C2H6O6P2Pu (100) surface (P21/c), from the bulk band edges; ML-r2SCAN+rVV10; ionization potential (IP) 6.0 eV